formula, symmetry, system, theory, remark, result
Fm-3m Pt(100)/P-3m1 ThCu2P2(0001) stack, -, -, ML-r2SCAN+rVV10, this method failed a lab check, interfacial work of separation 2.8 J/m^2
RbOH·H2O, "Cmc2_1, No. 36", barium on the rubidium site (Ba_Rb), ML-r2SCAN with HSE06 band edges, further charges may be stable, transition level ε(+1/0) measured from the VBM 6.1 eV